A fitted model's guesses for real and hypothetical materials:

BaIn2O4 (Pnma), neutral Ba vacancy, Ba-rich | ML-r2SCAN | formation energy E_f: 8.13 eV
Sc4RhTe (P21/m), neutral Rh-site vacancy, Rh-rich | ML-r2SCAN | formation energy E_f: 3.06 eV
divanadium nitride (V2N) (Pbcn), neutral N-site vacancy, N-rich | ML-r2SCAN | formation energy E_f: 3.47 eV
La4SiSb2Te (P2/m), neutral Si-site vacancy, Si-rich | ML-r2SCAN+rVV10 | formation energy E_f: 1.59 eV
K2Cu2ThSe4 (C2/m), neutral Cu-site vacancy, Cu-rich | ML-r2SCAN | formation energy E_f: 0.33 eV
Fe2Co5 (C2/m), neutral Co-site vacancy, Co-rich | ML-r2SCAN | formation energy E_f: 1.90 eV
AgHf2(AsO4)3 (R-3c), neutral As-site vacancy, As-rich | ML-r2SCAN | formation energy E_f: 9.16 eV
Sr3CaSeS3 (Pmn21), neutral Se-site vacancy, Se-rich | ML-r2SCAN | formation energy E_f: 5.29 eV
NaTa2F12 (P-1), neutral Ta-site vacancy, Ta-rich | ML-r2SCAN+rVV10 | formation energy E_f: 16.49 eV
Cu2BeGeS4 (I-42m), neutral Ge-site vacancy, Ge-rich | ML-r2SCAN | formation energy E_f: 3.11 eV
ZrNbSi2 (P-6m2), neutral Nb-site vacancy, Nb-rich | ML-r2SCAN | formation energy E_f: 3.16 eV
SrTa2S6 (C2/m), neutral S vacancy, S-rich | ML-r2SCAN | formation energy E_f: 2.74 eV
In3Ga9O17 (P63/mmc), neutral O vacancy, O-rich | ML-HSE06 | formation energy E_f: 3.65 eV
Sr3In2P4 (Pnnm), neutral Sr vacancy, Sr-rich | ML-r2SCAN+rVV10 | formation energy E_f: 4.86 eV
AcNiGeN (P4/nmm), neutral N vacancy, N-rich | ML-r2SCAN | formation energy E_f: 2.03 eV
Sc4HfN5 (I4/mmm), neutral N-site vacancy, N-rich | ML-r2SCAN | formation energy E_f: 4.24 eV